Estimated by a model fitted to DFT

| Crystal | Space group | System | Method | Remark | Result |
|---|---|---|---|---|---|
| 4H-SiC | - | interstitial vanadium diffusion, q=+2 | ML-estimated r²SCAN | - | migration barrier 3.07 eV |
| GaN | - | Be_Ga–Re_Ga pair | ML-estimated HSE06 | shallow levels aren't counted | transition level above valence band (+2/+1) 1.12 eV |
| monoclinic HfO₂ | - | Ca_Hf–Feᵢ pair | ML-estimated HSE06 | shallow levels aren't counted | transition level below conduction band (+2/+1) 4.54 eV |
| AlN | - | Ag_Al–Be_Al pair | ML-predicted HSE06 | shallow levels aren't counted | transition level above valence band (+1/0) 0.34 eV |
| ZnO | - | C_Zn–Hf_Zn pair | ML-HSE06 | - | binding energy (positive if they attract) (C_Zn(+2) + Hf_Zn(+2) → C_Zn–Hf_Zn(+4)) -1.1 eV |
| monoclinic ZrO2 | P21/c | La on Zr's site next to interstitial Ni | ML-HSE06 | - | binding energy (positive if they attract) (La_Zr(-1) + Ni_i(-1) → La_Zr–Ni_i(-2)) 0.23 eV |
| Si₂N₂O | Cmc2₁ | As_O–F_O pair | ML-HSE06 | - | binding energy (positive if they attract) (between neutral defects) 2.79 eV |
| GaAs | - | Cᵢ diffusion, q=+2 | ML-estimated HSE06 | - | migration barrier 1.13 eV |
| alpha-quartz SiO₂ | - | Cd_Si–Fᵢ pair | ML-HSE06 | - | binding energy (positive if they attract) (Cd_Si(0) + F_i(+1) → Cd_Si–F_i(+1)) 1.23 eV |
| HfZrO₄ | Pc | C_O–Sb_Hf pair, ordered mixed crystal | ML-HSE06 | shallow levels aren't counted | transition level above valence band (+3/-1) 2.85 eV |
| rutile TiO2 | P42/mnm | Cl on O's site next to Ga on Ti's site | surrogate HSE06 | shallow levels aren't counted | transition level above valence band (+4/+2) 0.44 eV |
| C | Fd-3m | Cl on C's site next to Sn on C's site | ML-HSE06 | shallow levels aren't counted | transition level above valence band (+2/+1) 1.83 eV |